Estimates, from a fitted model

ML-estimated lattice constant a [nm]:
Ni2Zr4C (Fd-3m) is 1.20
Zn2GeSe4 (I-4) is 0.558
NaCl0.5Au0.5O (I4/m) is 0.621
Ta3Zn22 (I41/amd) is 0.68
LiSmAs2 (P4/nmm) is 0.410
Co3Mo3C0.47N0.53 (Fd-3m) is 1.18
GaNaSi (F-43m) is 0.429
K0.15Rb0.85Ba2Ni2F9 (R-3m) is 0.566
As2.4Sn0.064Si0.736Eu0.8 (F-43m) is 0.96
P3Ru (P4/mmm) is 0.608
Ca2YSc2S2O4 (I4/mmm) is 0.396
SrMgCoH4 (P213) is 0.66
ErSi2S2 (I4/mmm) is 0.422
Sm0.99Ir2In1.01 (Fm-3m) is 0.67
MgNiSe2 (P-4m2) is 0.408
Ti2InRu (Pm-3m) is 0.372
BaLi1.41Cd11.59 (Fm-3c) is 1.25
NaV3Se2O12 (P63) is 0.78
Ce2Al (P63/mmc) is 0.70
Ca3.6Ni10.4P7 (P-6) is 0.77
BaNi4As2 (P42/mnm) is 0.75
Ta0.44Mo0.56B2 (P6/mmm) is 0.304
AgBiMo0.02Se1.2S0.38O0.4 (Fm-3m) is 0.490
GaFe2Ir (I-4m2) is 0.540
PbGe0.7Mn0.3O3 (Pm-3m) is 0.469
Sr4As4Si (P-43n) is 1.06
Na4Ti2Te3O15 (R-3c) is 0.76
MgCr2Se4 (Fd-3m) is 1.06
KCrF6 (R-3) is 0.67
GaCu3Pd (Pm-3m) is 0.406
CeAl2Pt2 (P4/nmm) is 0.426
Ag8Co17Cr17Cu8Fe17Ni33 (Fm-3m) is 0.359